formula, space group, theory, remark, result
FeGe2Pd2Ta, #72, ML-r²SCAN, -, predicted band gap with spin-orbit coupling 0.00 eV
F4H12AgNSe5, Cc, ML-r²SCAN+rVV10, -, gap slope with pressure -38 meV/GPa
Al5Au12Sr2, #107, ML-r²SCAN, -, interband ε2 (1.25 eV) 37.6
ZnTa3S6, P63/mcm, ML-r²SCAN, "probably metallic, and in good metals electrons carry most of the heat", minimum lattice thermal conductivity 0.739 W/(m K)
Ga5PtW, #123, ML-r²SCAN, -, rms Fermi velocity 7.44 ×10⁵ m/s
F12K4PdSc3, #139, ML-r²SCAN, -, hole density of states mass 9.1 m_e
Lu6TiMn3Tl2O20, P21/c, ML-r²SCAN, -, distance to the next valence band 0.003 eV
Be2O6PoRb2, #12, ML-HSE06, -, predicted least direct gap 3.20 eV
PbS2, #227, ML-HSE06, -, predicted least direct gap with spin-orbit coupling 0.96 eV
As3LaV, #57, ML-r²SCAN+rVV10, -, sunlight absorbed by an opaque piece 49.3 %
Y5AuGa4, P4/mmm, ML-r²SCAN, -, mean interband ε2 from 800 to 2500 nm 35.7
Al15Sc5Si9Sn27, #123, ML-r²SCAN, -, cohesive energy 3.66 eV/atom